Machine-learning estimates, not calculations

| Crystal | Symmetry | System | Theory | Result |
|---|---|---|---|---|
| α-Al2O3 | - | one La atom in place of a host Al atom directly beside As on the O sublattice | surrogate HSE06 | binding energy for As_O(+2) + La_Al(0) → As_O–La_Al(+2) 1.31 eV |
| monoclinic ZrO2 | - | Y_Zr substitutional defect and the Zr vacancy side by side | ML-estimated HSE06 | neutral binding energy 0.03 eV |
| m-HfO2 | - | Ba at a Hf site next to Hf at an O site | ML-HSE06 | binding energy for E_F pinned at mid-gap 3.49 eV |
| Hf0.5Zr0.5O2 in hafnia's polar orthorhombic form, with Hf and Zr in alternate (001) planes | - | nearest-neighbor pair of Cu at a Zr site and Be in place of one Hf atom | ML-predicted HSE06 | complex binding energy for total charge +1 1.42 eV |
| diamond cubic Si | Fd-3m | S on Si's site next to interstitial Li | ML-predicted HSE06 | equilibrium binding energy at the conduction band's bottom 0.78 eV |